formula, symmetry, system, functional, result
Ag₂YCrSe₄, #82, -, ML-r²SCAN+rVV10, "isotope-pure κph at T = 300 K, averaged over directions (BTE, r2SCAN) 0.45 W m-1 K-1"
CsYSiS₄, #19, calculated at 300 K, ML-r²SCAN+rVV10, isotopically pure κph 1.06 W m-1 K-1
Gd₅Sc₃S₈O₄, #15, temperature: 300, ML-r²SCAN, "isotope-pure κph at T = 300 K, averaged over directions (BTE, r2SCAN) 2.10 W m-1 K-1"
EuSnF₇, #4, calculated at 300 K, ML-r²SCAN, isotopically pure κph 1.21 W m-1 K-1
Y₃RbO₆, #36, calculated at 300 K, ML-r²SCAN+U, isotopically pure κph 3.5 W m-1 K-1
Cs2CdSnTe4, Fddd, temperature: 300, ML-r²SCAN+rVV10, "isotope-pure κph at T = 300 K, averaged over directions (BTE, r2SCAN) 0.310 W m-1 K-1"
CsYS₂, #166, calculated at 300 K, ML-r²SCAN+rVV10, isotopically pure κph 4.2 W m-1 K-1
BaCu₂(ScO₃)₂, #91, calculated at 300 K, ML-r²SCAN, isotopically pure κph 2.94 W m-1 K-1
YCu₃Fe₄O₁₂, #204, calculated at 300 K, ML-r²SCAN+U, isotopically pure κph 4.5 W m-1 K-1
Ba₂Ni₃F₁₀, #12, calculated at 300 K, ML-r²SCAN+U, isotopically pure κph 1.59 W m-1 K-1
NaAuS, #12, -, ML-r²SCAN, "isotope-pure κph at T = 300 K, averaged over directions (BTE, r2SCAN) 1.54 W m-1 K-1"
zinc metastannate (ZnSnO₃), #148, calculated at 300 K, ML-r²SCAN, isotopically pure κph 7.0 W m-1 K-1
Cd₂Sn₂Sb₃P, #5, calculated at 300 K, ML-r²SCAN+rVV10, isotopically pure κph 4.5 W m-1 K-1
Al₃AsTe₃, #8, calculated at 300 K, ML-r²SCAN+rVV10, isotopically pure κph 7.7 W m-1 K-1
MgIn₂GeN₄, #121, -, ML-r²SCAN+rVV10, "isotope-pure κph at T = 300 K, averaged over directions (BTE, r2SCAN) 57 W m-1 K-1"
LiCuF₆, #14, calculated at 300 K, ML-r²SCAN, isotopically pure κph 2.90 W m-1 K-1
GdAlWO₆, #163, calculated at 300 K, ML-r²SCAN, isotopically pure κph 5.3 W m-1 K-1
lithium metaborate (LiBO₂), #62, calculated at 300 K, ML-r²SCAN, isotopically pure κph 7.1 W m-1 K-1
CdBeS2, I-42d, -, ML-r²SCAN, "isotope-pure κph at T = 300 K, averaged over directions (BTE, r2SCAN) 9.5 W m-1 K-1"
Ba₃SrCa₁₂O₁₆, #65, calculated at 300 K, ML-r²SCAN, isotopically pure κph 3.5 W m-1 K-1
magnesium selenide (MgSe), #216, -, ML-r²SCAN, "isotope-pure κph at T = 300 K, averaged over directions (BTE, r2SCAN) 30.0 W m-1 K-1"
Sr₃ZnPtO₆, #167, calculated at 300 K, ML-r²SCAN, isotopically pure κph 2.69 W m-1 K-1
orthorhombic lanthanum rhodate, -, -, ML-r²SCAN, "isotope-pure κph at T = 300 K, averaged over directions (BTE, r2SCAN) 6.1 W m-1 K-1"
ZnLaON, #15, -, ML-r²SCAN, "isotope-pure κph at T = 300 K, averaged over directions (BTE, r2SCAN) 4.8 W m-1 K-1"